Compound & Method & Density ρ [g/cm3] \\
\hline
amorphous Al40Sb32Y28 oxide & an ML model of a learned potential & 4.30 \\
non-crystalline gallium-sulfur (7 at.% Ga and 93 at.% S) & an ML model of a learned potential & 2.13 \\
non-crystalline gallium-silicon-tellurium-selenium (10 at.% Ga, 12 at.% Si, 8 at.% Te and 70 at.% Se) & an ML model of a learned potential & 4.02 \\
amorphous S70Mg30 oxide & an ML model of a learned potential & 2.88 \\
non-crystalline germanium-silicon-sulfur (25 at.% Ge, 62 at.% Si and 13 at.% S) & an ML model of a learned potential & 3.71 \\
amorphous Sb12Si9Te47Se32 & an ML model of a learned potential & 4.98 \\
non-crystalline gallium-arsenic-sulfur (13 at.% Ga, 21 at.% As and 66 at.% S) & an ML model of a learned potential & 2.92 \\
amorphous Ti54Sb46 oxynitride with 12% N & an ML model of a learned potential & 4.76 \\
non-crystalline Si$_{19.3}$Ti$_{15.8}$O$_{54.5}$N$_{10.4}$ & an ML model of a learned potential & 3.06 \\
non-crystalline silicon-arsenic-tellurium-selenium (8 at.% Si, 36 at.% As, 25 at.% Te and 31 at.% Se) & an ML model of a learned potential & 4.45 \\
non-crystalline Si$_{22.5}$La$_{15.1}$Sc$_{1.2}$O$_{44.7}$N$_{16.5}$ & an ML model of a learned potential & 4.41 \\
non-crystalline germanium-silicon-arsenic-selenium (9 at.% Ge, 11 at.% Si, 9 at.% As and 71 at.% Se) & an ML model of a learned potential & 3.69 \\